Ni₂CdO₃ [Cmc2₁], (110) surface plane by ML-DFT (r2SCAN) -> surface energy 1.04 J m⁻²
CaRu₃O₆ [Immm], (031) surface plane by ML-DFT (r2SCAN) -> surface energy 1.27 J m⁻²
V₄Ni [I4̄m2], (114) surface plane by ML-DFT (r2SCAN) -> surface energy 2.75 J m⁻²
Mg₃Ti₂Ta₂N₈ [C2/m], (001) surface plane by ML-DFT (r2SCAN) -> surface energy 1.35 J m⁻²
Tm₃Ir₄Ge₁₃ [Pm3̄n], (110) surface plane by ML-DFT (r2SCAN) -> surface energy 1.11 J m⁻²
LiY(CO₃)₂ [C2/c], (010) surface plane by ML-DFT (r2SCAN) -> surface energy 0.59 J m⁻²
MnZnCd [I4mm], (110) surface plane by ML-DFT (r2SCAN) -> surface energy 0.94 J m⁻²
Zr₄Cu₂Sn₉Ir₂Au [Cm], (111) surface plane by ML-DFT (r2SCAN) -> surface energy 1.04 J m⁻²
Ti₁₉Ge₅ [Cmmm], (010) surface plane by ML-DFT (r2SCAN) -> surface energy 1.82 J m⁻²
KCdPO₄ [R3̄], (0001) surface plane by ML-DFT (r2SCAN) -> surface energy 0.27 J m⁻²
Sr₄Ga₂O₇ [P2₁/c], (001) surface plane by ML-DFT (r2SCAN) -> surface energy 0.91 J m⁻²
ZnSnGe₂ [I4̄2d], (102) surface plane by ML-r2SCAN+rVV10 -> surface energy 0.89 J m⁻²
Ba2LaSbO6 [C2/m], (31-1) surface by ML-DFT (r2SCAN) -> surface energy 1.01 J m⁻²
Li₆LaAs₃ [R3̄m], (101̄4) surface plane by ML-r2SCAN+rVV10 -> surface energy 0.73 J m⁻²
YMgAl [P6₃/mmc], (0001) surface plane by ML-DFT-PBEsol -> surface energy 1.24 J m⁻²
ordered Mg₃Mo₀.₅W₀.₅N₄ [Fmm2], (110) surface plane by ML-DFT (r2SCAN) -> surface energy 1.42 J m⁻²
SmMnB4 [Pbam], (111) surface by ML-DFT-PBEsol -> surface energy 2.54 J m⁻²
RhTeI₅ [P2₁/c], (102̄) surface plane by ML-DFT (r2SCAN) -> surface energy 0.07 J m⁻²
Ca₃Al₂As₄ [Pnna], (111) surface plane by ML-r2SCAN+rVV10 -> surface energy 0.86 J m⁻²
SrZrSe3 [Pnma], (111) surface by ML-r2SCAN+rVV10 -> surface energy 0.67 J m⁻²
Tl2Os2O7 [Fd-3m], (110) surface by ML-DFT (r2SCAN) -> surface energy 1.02 J m⁻²
VGa3Cu9Pd5 [Imm2], (100) surface by ML-DFT (r2SCAN) -> surface energy 1.55 J m⁻²
Yb5Co3 [I4/mcm], (321) surface by ML-DFT (r2SCAN) -> surface energy 0.96 J m⁻²
ordered ZnI₂.₅Cl₀.₅ [P2₁/m], (001) surface plane by ML-DFT (r2SCAN) -> surface energy 0.05 J m⁻²